compound, method, remark, n-type SBH [eV]
monolayer MoSSe (Se side down) on ZrSiS, ML-r2SCAN+rVV10 with HSE06 band edges, this method failed a lab check, 1.2
Bi (0001)–single-layer arsenene interface, ML-r2SCAN+rVV10 with HSE06 band edges, this method failed a lab check, 0.5
Ti3C2Cl2–single-layer WSi2N4 interface, ML-r2SCAN+rVV10 with HSE06 band edges, this method failed a lab check, 1.9
monolayer ZrSe2 on Ir(111), ML-r2SCAN+rVV10 with HSE06 band edges, this method failed a lab check, 0.5
Al (110)–single-layer WSSe (S side down) interface, ML-r2SCAN+rVV10 with HSE06 band edges, this method failed a lab check, 0.3
Zn (10-10)–single-layer SnSe interface, ML-r2SCAN+rVV10 with HSE06 band edges, this method failed a lab check, 0.7
Mg (10-10)–single-layer HfSe2 interface, ML-r2SCAN+rVV10 with HSE06 band edges, this method failed a lab check, 0.2
Os (10-10)–single-layer WSSe (S side down) interface, ML-r2SCAN+rVV10 with HSE06 band edges, this method failed a lab check, 0.7
PtTe–single-layer PbI2 interface, ML-r2SCAN+rVV10 with HSE06 band edges, this method failed a lab check, 0.6
RhTe2–single-layer SnS interface, ML-r2SCAN+rVV10 with HSE06 band edges, this method failed a lab check, 1.5
RuO2 (110)–single-layer WSe2 interface, ML-r2SCAN+rVV10 with HSE06 band edges, this method failed a lab check, 1.6
monolayer WSi2N4 on IrO2(110), ML-r2SCAN+rVV10 with HSE06 band edges, this method failed a lab check, 2.2
NbSe2–single-layer MoTe2 interface, ML-r2SCAN+rVV10 with HSE06 band edges, this method failed a lab check, 1.4
PdTe2–single-layer MoTe2 interface, ML-r2SCAN+rVV10 with HSE06 band edges, this method failed a lab check, 0.8
Ru (10-11)–single-layer arsenene interface, ML-r2SCAN+rVV10 with HSE06 band edges, this method failed a lab check, 0.9
Nb (110)–single-layer PtS2 interface, ML-r2SCAN+rVV10 with HSE06 band edges, this method failed a lab check, 1.9